About these data: all values are estimated by a machine-learned model of the named method and are neither calculated nor measured. Some random noise has been added.

When the Ag(111)/LiAlO2(100) interface with 0.44 ML of H (remark: not checked against measurements) is treated with ML-estimated DFT (r2SCAN), the relaxed work of separation (cost per unit area of detaching the film, with the impurity on the more favourable face) is 0.1 J m-2.
The entry for the Te-Zn pair (Te_O–Znᵢ) in cuprite (copper(I) oxide) records the ML-estimated hybrid DFT (HSE06) binding energy Eb (neutral defects, > 0 is attractive) as 0.66 eV.
Density functional theory with ML-estimated hybrid DFT (HSE06) puts the binding energy (positive if bound) for neutral defects for N(i)–N(F) in calcium fluoride (Fm-3m, #225) at 7.8 eV.
The ML-estimated hybrid DFT (HSE06) value of the pair binding energy (neutral pair from neutral constituents, > 0 is attractive) for N on Ge's site next to interstitial Cr in zinc-blende SiGe (F-43m, an ordered alloy) is about 2.7 eV.
Within ML-estimated r2SCAN+rVV10, the work of separation for the Pt(111)/YOF(0001) interface after the addition of 5.8 Mg atoms per square nanometre (remark: this method failed a lab check: a work of adhesion's change between two substrates) comes to 1.15 J m-2.
For the pairing energy (neutral pair from neutral constituents, isolated defects minus complex) of Re_Si–S_i in zinc-blende Si0.5Ge0.5 (alloy in an ordered configuration), ML-estimated hybrid DFT (HSE06) yields 1.46 eV.
The predicted relaxed work of adhesion for an overlayer of Ga(010) on Sr-terminated SrVO3(001) with an amount of Cl equivalent to 1/4 ML at the buried interface (remark: this method has passed no lab check, and failed one on pairs that react), using ML-estimated r2SCAN+rVV10, is 0.7 J m-2.
Going by ML-estimated DFT (r2SCAN), the dopant segregation energy for the Pt interstitial sitting between the Zr0.7La0.3O1.85 film and the Si(001) surface (remark: an idealized interface; a learned potential made the glass) should be -0.4 eV.
If ML-estimated hybrid DFT (HSE06) is used for an interstitial Al atom attached to a complex of one vacancy and four P on adjoining lattice sites in diamond cubic Si (Fd-3m), the resulting capture energy (drop in energy on adding one neutral interstitial to the neutral cluster) is 3.81 eV.
For Ru(0001) on α-cristobalite-structured SiO2(101) with a sheet density of 1.3e15 Cl atoms per cm² where the two meet (remark: this method failed a lab check: a work of adhesion's change between two substrates), we find the ML-estimated r2SCAN+rVV10 relaxed separation work to be about 0.5 J m-2.
Here the segregation energy (negative when the best interface site is more stable than a site inside the semiconductor) for an extra Ni atom between lattice sites at an interface site in the Cr/Ge(001) stack (remark: an idealized interface) is given by ML-estimated DFT (r2SCAN) as -2.4 eV.
Q: What is the ML-estimated r2SCAN+rVV10 relaxed film-substrate work of separation for Fe(110) on baddeleyite-structured ZrO2(001) with 1.1e15 Si atoms per square centimetre where the two meet (remark: this method failed a lab check: a work of adhesion's change between two substrates)? A: about 1.4 J m-2.
For Ti on Si's site next to interstitial F in diamond cubic Si (Fd-3m), the E$_b$ (> 0 is attractive) for neutral pair from neutral constituents at the ML-estimated hybrid DFT (HSE06) level of theory is 1.59 eV.
[ML-estimated r2SCAN+rVV10] The relaxed separation work (lower of the values for leaving the impurity on the film or on the substrate) for an overlayer of NiAl(110) on CoSi2(110) with 5.9e14 atoms/cm² of Cl at the buried interface (remark: this method has passed no lab check, and failed one on pairs that react) is 0.37 J m-2.
Going by ML-estimated DFT (r2SCAN), the interfacial work of separation for Si-terminated Ti3SiC2(0001) coated with AgMg(110), with 5.6e14 atoms/cm² of S at the boundary (remark: not checked against measurements) should be 0.7 J m-2.
Next is bromine on the silicon site next to the sulfur interstitial in zinc blende Si0.5Ge0.5 (ordered alloy structure), where ML-estimated hybrid DFT (HSE06) puts the binding energy (positive if they attract) (between neutral defects) at 2.13 eV.
Modelling the Pd(001)/TiN(001) interface after the addition of B at 5.6 atoms per nm² (remark: not checked against measurements) with ML-estimated DFT (r2SCAN), one finds that the work of separation (relaxed, with the impurity staying on whichever surface gives the lower energy) is about 1.4 J m-2.
